{"formula": "MgNi electrode on hafnium oxide", "xc": "ML-DFT (r2SCAN)", "remark": "a learned potential made the glass; this method failed a lab check", "Φ_m,eff [eV]": 3.39}
{"formula": "Ga17Si17Sb19S47 glass (at.%)", "xc": "ML-r2SCAN+rVV10", "remark": "a learned potential made the glass", "formation energy per atom [eV atom⁻¹]": -0.48}
{"formula": "Li2HfSeS2", "sg": "C2/m", "xc": "ML-DFT (r2SCAN)", "hole effective mass [mₑ]": 0.71}
{"formula": "Zn0.25Cd0.75Se/Hg0.0625Cd0.9375Te on CdTe(001)", "xc": "ML-HSE06 + spin-orbit coupling", "remark": "this method failed a lab check", "valence band offset E_v(Zn0.25Cd0.75Se) − E_v(Hg0.0625Cd0.9375Te) [eV]": -0.38}
{"formula": "Sr3In2O5F2", "sg": "I4/mmm", "xc": "ML-HSE06 with spin-orbit coupling where it matters, over all directions", "m_e* [mₑ]": 0.37}
{"formula": "Ti9C2O4", "sg": "P-3c1", "case": "neutral O-site vacancy, O-rich regime", "xc": "ML-DFT (r2SCAN)", "formation energy E_f [eV]": 5.60}
{"formula": "MgMnInO4", "sg": "P4122", "case": "O self-interstitial", "xc": "ML-r2SCAN with HSE06 band edges", "remark": "further charges may be stable", "(+/0) donor level above the valence band [eV]": 0.74}
{"formula": "indium(101) coating on lithium aluminate (100) (γ-LiAlO2 type)", "xc": "ML-r2SCAN+rVV10 with HSE06 band edges", "n-type SBH [eV]": 2.12}
{"formula": "Rb5At4Br", "sg": "I4/mmm", "xc": "ML-hybrid DFT (HSE06)", "predicted band gap E_g [eV]": 3.92}
{"formula": "Rb16Bi7AlF40", "sg": "Cm", "xc": "ML-HSEsol", "predicted band gap E_g [eV]": 5.79}
{"formula": "Si0.77Mg0.2Ti0.03O1.38N0.28 glass", "xc": "an ML model of a learned potential", "ρ [g/cm^3]": 2.52}
{"formula": "amorphous Zr40Hf32N28 oxide", "xc": "ML-r2SCAN+rVV10", "remark": "a learned potential made the glass", "elastic modulus [GPa]": 118}
{"formula": "ScPt(111)/rubidium azide (100) interface", "xc": "ML-r2SCAN+rVV10 with HSE06 band edges", "remark": "this method failed a lab check", "n-type SBH [eV]": 1.87}
{"formula": "Hf0.58Sr0.25Ti0.17O0.7N0.7 glass", "xc": "ML-r2SCAN with HSE06's shift", "remark": "a learned potential made the glass; this method failed a lab check", "predicted Tauc optical gap [eV]": 3.17}
{"formula": "Ag(In) alloy at 900 K", "xc": "ML-DFT (r2SCAN)", "ΔG_seg (bulk → GB) [eV]": -0.11}
{"formula": "Sr2Mn5VGeO14", "sg": "I4/mmm", "xc": "ML-r2SCAN+U", "direction-averaged coefficient of linear thermal expansion (CLTE) at 300 K [10⁻⁶/K]": 8.8}
{"formula": "Si8Ge3PbO24", "sg": "C2/m", "xc": "ML-r2SCANh", "static dielectric constant κ": 7.6}
{"formula": "SrGa2P2", "sg": "P63/mmc", "xc": "ML-hybrid DFT (HSE06)", "predicted band gap E_g [eV]": 0.63}
{"formula": "amorphous Al75La15Si10 oxide", "xc": "an ML model of a learned potential", "ρ [g/cm^3]": 3.52}
{"formula": "BiCr(BO3)2", "sg": "C2", "case": "calculated at 300 K", "xc": "ML-DFT (r2SCAN)", "isotopically pure lattice thermal conductivity [W m⁻¹ K⁻¹]": 5.4}
{"formula": "amorphous Si47Y24Mg17Ti12 oxide", "xc": "ML-r2SCAN with HSE06's shift", "remark": "a learned potential made the glass; this method failed a lab check", "predicted Tauc optical gap [eV]": 4.56}
{"formula": "CsTeO2Cl", "sg": "Pna21", "xc": "ML-DFT (r2SCAN)", "hole effective mass [mₑ]": 1.68}
{"formula": "Cs3MnF7 (001)", "sg": "P4/mbm", "xc": "ML-r2SCAN+U", "surface energy σ [J m⁻²]": 0.21}
{"formula": "Ca2Mg4SiH5F3", "sg": "Cmce", "xc": "ML-DFT (r2SCAN)", "K_0 [GPa]": 57}
{"formula": "TlGa3(LaO3)4", "sg": "P21/c", "xc": "ML-r2SCAN+rVV10", "m_e* [mₑ]": 0.59}
{"formula": "AgBiNpS4", "sg": "Imma", "xc": "ML-r2SCAN+rVV10", "hole effective mass [mₑ]": 1.23}
{"formula": "La8CuSi2", "sg": "C2/m", "xc": "ML-DFT (r2SCAN)", "E_f [eV atom⁻¹]": -0.32}
{"formula": "ML tin monoxide/magnesium(0001)", "xc": "ML-r2SCAN+rVV10 with HSE06 band edges", "remark": "this method failed a lab check", "n-type SBH [eV]": 1.48}
{"formula": "Ga5CuAgO", "sg": "I4/mmm", "xc": "ML-DFT (r2SCAN)", "predicted band gap E_g [eV]": 0.00}
{"formula": "Ga2O3–Al2O3–Y2O3 glass (39 mol% Ga2O3, 34 mol% Al2O3, 27 mol% Y2O3)", "xc": "ML-r2SCAN+rVV10", "remark": "a learned potential made the glass", "formation energy per atom [eV atom⁻¹]": -2.93}
{"formula": "ML molybdenum disulfide/copper(111)", "xc": "ML-r2SCAN+rVV10 with HSE06 band edges", "remark": "this method failed a lab check", "n-type SBH [eV]": 0.50}
{"formula": "BiGaSe3", "sg": "Ama2", "xc": "ML-DFT (r2SCAN)", "static dielectric constant κ": 16.9}